Read every value below as a machine-learned estimate of what the stated method would give, not as a calculation or measurement. Some random noise has been added.

Turning to S on the Ge sublattice as a nearest neighbour of Y at a site normally held by Si in SiGe, ordered as zinc blende (the real alloy is random), the ML-predicted HSE06 binding energy (cost of moving the two defects far apart, all species neutral) amounts to 2.9 eV.
According to ML-predicted HSE06, the overall cluster binding energy (all species neutral, positive when more stable than the fully separated parts) for a vacant site bordered by four N in substitutional positions in Ge equals about 7.11 eV.
Estimated interstitial trapping energy (energy before capture minus energy after, neutral charge states throughout) for the defect in Ge made by adding the Zr interstitial to a vacancy with four Zn on neighbouring lattice sites (ML-predicted HSE06): about 2.0 eV.
System: the Zn_Ge substitutional defect and an extra W atom between lattice sites side by side in SiGe; functional: ML-predicted HSE06; pair dissociation energy (energy needed to split the neutral pair into isolated neutral defects): 1.5 eV.
If you need the pair binding strength (energy by which the neutral pair lies below its separate neutral constituents) for the H interstitial next to C at an interstitial site in SiGe (F-43m), ML-predicted HSE06 gives 2.38 eV.
In the ML-predicted HSE06 description of the defect in Si made by adding a single Na interstitial to the Sb4V complex, the interstitial binding energy (relative to the existing neutral cluster and a distant neutral interstitial, positive if bound) is about 1.2 eV.
Here the defect binding energy (pair and separate parts all uncharged, positive means bound) for Si (Fd-3m) with an interstitial Cu atom sitting right next to substitutional Y is given by ML-predicted HSE06 as about 2.3 eV.
The predicted incremental binding energy (separate cluster and interstitial minus the combined complex, all neutral) for interstitial W added to a complex of one vacancy and three Mg on adjoining lattice sites in germanium, using ML-predicted HSE06, is about 1.7 eV.
Method: ML-predicted HSE06; property: interstitial binding energy (relative to the existing neutral cluster and a distant neutral interstitial, positive if bound); structure: the dopant-decorated vacancy In2V in germanium with an extra N atom between lattice sites attached; value: 3.7 eV.
Using ML-predicted HSE06, we find that the neutral binding energy (referenced to the two isolated neutral defects, positive if pairing is favoured) for the Sb_Si substitutional defect paired with Y substituting for Si at nearest-neighbour distance in SiGe, ordered as zinc blende (the real alloy is random) is 1.6 eV.
For the nearest-neighbour configuration of H at an interstitial site and one Cl atom in an interstitial position in Si (Fd-3m), we find the ML-predicted HSE06 binding energy (neutral pair relative to its separate neutral parts, positive if bound) to be about 1.24 eV.
For a system consisting of the Al_Ge substitutional defect and the Sc-on-Si substitution on neighbouring sites in SiGe, ordered as zinc blende (the real alloy is random), the ML-predicted HSE06 neutral complex binding energy is 0.2 eV.
In ML-predicted HSE06, the pair dissociation energy (energy needed to split the neutral pair into isolated neutral defects) associated with the nearest-neighbour configuration of Fe on the Si sublattice and an extra C atom between lattice sites in SiGe is 2.2 eV.
